Values estimated by a neural network for materials that may not exist (not calculations)

## In2 Mg4 O8 [#1]
ML-r2SCAN meta-GGA results
phonon zero-point energy EZP: 67 meV/atom